Surrogate-model predictions

crystal & method & remark & work of separation W$_{sep}$ [J m-2] \\
\hline
Hf(0001) on Co-ended CoSi(111) (FeSi structure) & estimated r²SCAN+rVV10 & this method has passed no lab check, and failed one on pairs that react & 4.5 \\
Pb(001) on AlF3(11−20) (rhombohedral trifluoride structure) & estimated r²SCAN+rVV10 & this method failed a lab check: a work of adhesion's change between two substrates & 0.3 \\
Ta$_2$C(0001)/BaAl$_2$O$_4$(0001) junction & estimated r²SCAN+rVV10 & this method failed a lab check: work of separation & 2.7 \\
BaMgF$_4$(010)/KSmS$_2$(10-14) junction & estimated r²SCAN+rVV10 & - & 0.7 \\
Zr(0001)/AlGaN$_2$(100) [wurtzite (11-20)] junction & estimated r²SCAN+rVV10 & this method failed a lab check: work of separation & 3.3 \\
Sr$_3$Ti$_2$O$_7$(001)/ZnSe(110) junction & estimated r²SCAN+rVV10 & - & 0.7 \\
VIr$_3$(111)/Rh(111) junction & estimated r²SCAN+rVV10 & - & 5.8 \\
I-42d CuGaS2(110) on P4/nmm LaCuOSe(101) & estimated r²SCAN+rVV10 & - & 0.6 \\
Fm-3m Al(110) on I4/mmm Pr2O2Te(101) & estimated r²SCAN+rVV10 & this method failed a lab check: work of separation & 0.8 \\
I4/mmm WSi2(001) on I4/mmm Ba2HfS4(001) & estimated r²SCAN+rVV10 & this method failed a lab check: work of separation & 0.9 \\
FeAl$_3$Si$_2$(001)/Be(0001) junction & estimated r²SCAN+rVV10 & - & 2.2 \\
V$_3$Ge(110)/SnO$_2$(100) junction & estimated r²SCAN+rVV10 & this method failed a lab check: work of separation & 4.7 \\